# Machine-learning estimates for possibly hypothetical materials (not simulated directly)

[ML-r2SCAN meta-GGA] Zr9MnV2N18 (P4/mmm): stiffness coefficient c11 = 388 GPa
[ML-r2SCAN meta-GGA] ScNi3Si2 (I-42m): stiffness coefficient c11 = 245 GPa
[ML-r2SCAN meta-GGA] BaSiNiGe2 (I-4m2): stiffness coefficient c11 = 128 GPa
[ML-r2SCAN+rVV10] WMoSe2O2 (P-3m1): stiffness coefficient c11 = 278 GPa
[ML-r2SCAN meta-GGA] CaLaNi8B2 (P6/mmm): stiffness coefficient c11 = 246 GPa
[ML-r2SCAN meta-GGA] LaAl3C3 (P63/mmc): stiffness coefficient c11 = 322 GPa
[ML-r2SCAN+U and HSE06] Sr2V3O8 (P6_3): stiffness coefficient c11 = 173 GPa
[ML-r2SCAN meta-GGA] Zr2AuZn (P4/mmm): stiffness coefficient c11 = 141 GPa
[ML-r2SCAN+rVV10] Hg3Te2F2 (I213): stiffness coefficient c11 = 44 GPa
[ML-r2SCAN+rVV10] C2H6NaO3AsSe (P2_1/c): stiffness coefficient c11 = 24 GPa
[ML-r2SCAN meta-GGA] Y2NiIrGe4 (P6/mmm): stiffness coefficient c11 = 194 GPa
[ML-r2SCAN meta-GGA] Ni7(HAsO4)4(AsO4)2 (P-1): stiffness coefficient c11 = 183 GPa